monoclinic ZrV<sub>2</sub>Te<sub>4</sub> in C2/m; ML-DFT (r2SCAN); incompressibility 51 GPa
interface of LaSc<sub>x</sub>Lu<sub>1−x</sub>O<sub>3</sub> (x = 0.5) with Ba<sub>x</sub>Pb<sub>1−x</sub>ZrO<sub>3</sub> (x = 0.5) on YScO<sub>3</sub>(001); an ML model of a dielectric-dependent hybrid+SOC (remark: this method failed a lab check); valence-band edge of LaSc<sub>0.5</sub>Lu<sub>0.5</sub>O<sub>3</sub> above that of Ba<sub>0.5</sub>Pb<sub>0.5</sub>ZrO<sub>3</sub> -0.2 eV
orthorhombic Ta<sub>3</sub>MoAs<sub>3</sub>N(010) in Pnma; ML-RPBE; RPBE ΔE<sub>ads</sub>(*H) -0.6 eV
triclinic Zn<sub>8</sub>Be<sub>3</sub>CdSe<sub>12</sub> in P1; ML-HSEsol; predicted band gap 2.8 eV
cubic Fr<sub>2</sub>LiAcBr<sub>6</sub> in Fm-3m; ML-r2SCAN+rVV10; E<sub>form</sub> -2.1 eV atom⁻¹
rhombohedral YCuO<sub>2</sub> in R-3m, Zn interstitial, in the growth limit that most favours this defect; ML-r2SCAN with HSE06 band edges (remark: further charges may be stable); E<sub>form</sub> (E<sub>F</sub> at midgap) 3.1 eV
monoclinic Cr(SeO<sub>4</sub>)F(10-1) in C2/c, from the bulk band edges; ML-r2SCAN+U; ionisation energy 8.2 eV
Pm-3m CuAu3(111) on P-3m1 Ba3MgNb2O9(01-11); ML-r2SCAN+rVV10 (remark: this method failed a lab check); work of separation 1.0 J/m²
Mo<sub>2</sub>C/ZnO(10-10) stack; ML-DFT (r2SCAN); interfacial energy per unit area (γ<sub>int</sub>) 1.7 J/m²
monoclinic YSn<sub>2</sub>TaN<sub>4</sub> in C2/c; ML-r2SCAN+rVV10; E<sub>form</sub> -0.8 eV atom⁻¹
orthorhombic CaIrSi(100) in Pnma; ML-DFT (r2SCAN); surface energy σ 1.2 J/m²
tetragonal CrPd<sub>12</sub>Au<sub>3</sub> in P4/mmm; ML-DFT (r2SCAN); shear modulus 49 GPa
F-43m ZnS(100) on F-43m TiCoSb(110), fit 2; ML-r2SCAN+rVV10 with HSE06 band edges; valence-band edge of ZnS above that of TiCoSb -1.2 eV
Sc<sub>2</sub>O<sub>3</sub>–Ta<sub>2</sub>O<sub>5</sub> glass (52 mol% Sc<sub>2</sub>O<sub>3</sub>, 48 mol% Ta<sub>2</sub>O<sub>5</sub>); ML-DFT (r2SCAN) (remark: a learned potential made the glass); low-frequency dielectric constant 20
tetragonal Hf<sub>2</sub>PtO<sub>6</sub> in P4<sub>2</sub>/mnm; ML-r2SCAN+U (remark: without LO-TO splitting); highest optical phonon frequency at Γ 791 cm-1
orthorhombic Cs<sub>3</sub>RbPb<sub>2</sub>Sn<sub>2</sub> in Ibca; ML-hybrid DFT (HSE06); predicted band gap 1.0 eV